## bilayer YI3
ML-r2SCAN+rVV10 results
remark: this method failed a lab check
work of separation: 0.171 J/m²

## double-layer CuF(OH)
ML-r2SCAN+rVV10 results
remark: this method failed a lab check
work of separation: 0.862 J/m²

## double-layer MnAsSe4
ML-r2SCAN+rVV10 results
remark: this method failed a lab check
work of separation: 0.334 J/m²

## double-layer Nb3IrS8
ML-r2SCAN+rVV10 results
remark: this method failed a lab check
work of separation: 0.354 J/m²

## bilayer CsTaCl6
ML-r2SCAN+rVV10 results
remark: this method failed a lab check
work of separation: 0.220 J/m²

## double-layer ZnTeO3(H2O)
ML-r2SCAN+rVV10 results
remark: this method failed a lab check
work of separation: 0.382 J/m²

## double-layer NiS
ML-r2SCAN+rVV10 results
remark: this method failed a lab check
work of separation: 0.454 J/m²

## double-layer TiHCl
ML-r2SCAN+rVV10 results
remark: this method failed a lab check
work of separation: 0.256 J/m²